Estimates for ideal, clean interfaces

crystal  method  remark  work of separation [J/m²]
hexagonal ZnS(0001)A [4H polytype] on trigonal MgBe2N2(0001)  estimated r²SCAN+rVV10  -  0.33
Fm-3m ZrN(100) on P-3m1 MgI2(01-11)  estimated r²SCAN+rVV10  this method failed a lab check: work of separation  0.59
R-3m GeSb2Te4(0001) on Fm-3m ZrO2(110)  estimated r²SCAN+rVV10  -  0.45
interface between Mg(0001) and IrO2(110)  estimated r²SCAN+rVV10  this method has passed no lab check, and failed one on pairs that react  3.58
δ-Ni2Si(001) on cubic TiIr3(100)  estimated r²SCAN+rVV10  -  4.91
tetragonal V5Si3(110) on hexagonal Tc(0001)  estimated r²SCAN+rVV10  -  5.31
CsCl-type HoHg(110) on L12 VRh3(100)  estimated r²SCAN+rVV10  -  3.66
cubic Ca3SnO(110) on orthorhombic Ca3SiO(100)  estimated r²SCAN+rVV10  -  2.12